Machine-learning estimates, not calculations

R-3 CaSnO3(01-12) on P-4m2 Si3Ge(210) [diamond structure (310)] by ML-predicted r2SCAN+rVV10 -> separation work 1.9 J m⁻²
rhombohedral Fe₂O₃(0001)/rhombohedral RbLuSe₂(0001) by ML-predicted r2SCAN+rVV10 -> separation work 0.7 J m⁻²
Pm-3m HoRh(100) on Immm LiC(011) by ML-predicted r2SCAN+rVV10 (remark: this method failed a lab check: work of separation) -> separation work 1.7 J m⁻²
P-62m Pt2Ge(10-10) on P63mc CdS(11-20) by ML-predicted r2SCAN+rVV10 (remark: this method failed a lab check: work of separation) -> separation work 1.2 J m⁻²
cubic NdSe(100)/tetragonal Y₂BiO₂(001) by ML-predicted r2SCAN+rVV10 -> separation work 1.4 J m⁻²
TiSi₂(010) (Fddd)/orthorhombic SrCaSi(001) by ML-predicted r2SCAN+rVV10 (remark: this method failed a lab check: work of separation) -> separation work 1.9 J m⁻²
Pm-3m LiTl(110) on Cmcm Zr3AlN(001) by ML-predicted r2SCAN+rVV10 -> separation work 1.9 J m⁻²
anti-ThCr2Si2-type La₂BiO₂(103)/γ-AgI(110) by ML-predicted r2SCAN+rVV10 (remark: this method failed a lab check: work of separation) -> separation work 0.6 J m⁻²
Zr(0001) on a B-terminated ScB₂(11−21) substrate by ML-predicted r2SCAN+rVV10 (remark: this method has passed no lab check, and failed one on pairs that react) -> ideal work of separation (W_sep) 5 J m⁻²
monoclinic BiVO₄(11-1)/trigonal Ho₂O₂Se(0001) by ML-predicted r2SCAN+rVV10 -> separation work 0.9 J m⁻²
bcc Nb(110)/α-Al(110) by ML-predicted r2SCAN+rVV10 -> separation work 3.7 J m⁻²
P6/mmm HfB2(0001) on P63/mmc La(0001) by ML-predicted r2SCAN+rVV10 -> separation work 4 J m⁻²
rhombohedral Pt₃Te₄(0001)/hexagonal SrIn₂P₂(0001) by ML-predicted r2SCAN+rVV10 (remark: this method failed a lab check: work of separation) -> separation work 1.4 J m⁻²
orthorhombic V₂B₃(010)/cubic VH₂(111) by ML-predicted r2SCAN+rVV10 -> separation work 3.7 J m⁻²
MAX-phase Ti₂GaN(0001)/cubic SiC₂N₄(111) by ML-predicted r2SCAN+rVV10 (remark: this method failed a lab check: work of separation) -> separation work 2.3 J m⁻²
F-43m GaAs(111)B on R-3m NaErS2(0001) by ML-predicted r2SCAN+rVV10 -> separation work 0.8 J m⁻²
cubic C(111)/tetragonal ZrO₂(100) by ML-predicted r2SCAN+rVV10 -> separation work 0.6 J m⁻²
P212121 BaSiO3(001) on Fm-3m BaS(100) by ML-predicted r2SCAN+rVV10 -> separation work 0.8 J m⁻²
AgMg(110) on an OsO₂(101) substrate by ML-predicted r2SCAN+rVV10 (remark: this method has passed no lab check, and failed one on pairs that react) -> ideal work of separation (W_sep) 2.2 J m⁻²
cubic LuMg(110)/cubic TiRu(111) by ML-predicted r2SCAN+rVV10 -> separation work 3.8 J m⁻²
P4/mmm NbRu(101) on P63/mcm Ti5Si3(10-11) by ML-predicted r2SCAN+rVV10 -> separation work 4.3 J m⁻²
Fm-3m NdSb(100) on P4/mbm Ta3B2(110) by ML-predicted r2SCAN+rVV10 -> separation work 2.5 J m⁻²
P213 PtAl(110) on Fd-3m Ge(110) by ML-predicted r2SCAN+rVV10 (remark: this method failed a lab check: work of separation) -> separation work 2.5 J m⁻²
P63/mmc Lu(0001) on P63mc GaN(10-10) by ML-predicted r2SCAN+rVV10 (remark: this method failed a lab check: work of separation) -> separation work 3.2 J m⁻²